Neural-network predictions for known or invented materials.

ML-r2SCAN gives Ag13Sn3 (Amm2) an electronic DOS at the Fermi energy of 0.25 per eV per atom.